Ge/AlP0.625As0.375 heterojunction, strained to GaAs (001) by ML-HSE06 with spin–orbit coupling (remark: this method failed a lab check) → electron barrier from the first layer into the second -0.30 eV
Zn0.5Cd0.5S0.1875Se0.5625Te0.25/In0.25Al0.75As0.5Sb0.5 heterojunction, strained to In0.625Al0.375As (001) by ML-HSE06 with spin–orbit coupling (remark: this method failed a lab check) → electron barrier from the first layer into the second 0.80 eV
Al0.875In0.125N/Al0.9375In0.0625N heterojunction, strained to GaN (0001) by ML-HSE06 with spin–orbit coupling (remark: this method failed a lab check) → electron barrier from the first layer into the second 0.37 eV
Ga0.6875In0.3125N/Ga0.5Al0.5N heterojunction, strained to GaN (0001) by ML-HSE06 with spin–orbit coupling (remark: this method failed a lab check) → electron barrier from the first layer into the second 1.41 eV
GaAs0.4375Sb0.5625/In0.3125Ga0.6875As0.1875Sb0.8125 on InP(001) by ML-HSE06 with spin–orbit coupling (remark: this method failed a lab check) → electron barrier from the first layer into the second 0.05 eV
Al0.25In0.75As/In0.1875Ga0.8125As0.1875Sb0.8125 heterojunction, strained to GaSb (001) by ML-HSE06 with spin–orbit coupling (remark: this method failed a lab check) → electron barrier from the first layer into the second 0.30 eV
In0.1875Al0.1875Ga0.625N/Mg0.1875Zn0.8125O on GaN(0001) by ML-HSE06 with spin–orbit coupling (remark: this method failed a lab check) → electron barrier from the first layer into the second 0.18 eV
GaSb0.4375P0.5625/Al0.5625In0.4375As heterojunction, strained to InP (001) by ML-HSE06 with spin–orbit coupling (remark: this method failed a lab check) → electron barrier from the first layer into the second -0.07 eV
Si/Si0.59375Ge0.3125Sn0.09375 heterojunction, strained to Si0.25Ge0.75 (001) by ML-HSE06 with spin–orbit coupling (remark: this method failed a lab check) → electron barrier from the first layer into the second 0.48 eV
Ge0.46875Si0.53125/In0.9375Al0.0625As0.3125P0.6875 heterojunction, strained to GaP (001) by ML-HSE06 with spin–orbit coupling (remark: this method failed a lab check) → electron barrier from the first layer into the second -0.15 eV
In0.875Ga0.125As0.625P0.375/GaAs0.875Sb0.125 on In0.75Ga0.25As(001) by ML-HSE06 with spin–orbit coupling (remark: this method failed a lab check) → electron barrier from the first layer into the second 0.09 eV
In0.5625Al0.3125Ga0.125P/GaP0.6875As0.3125 heterojunction, strained to GaAs (001) by ML-HSE06 with spin–orbit coupling (remark: this method failed a lab check) → electron barrier from the first layer into the second -0.11 eV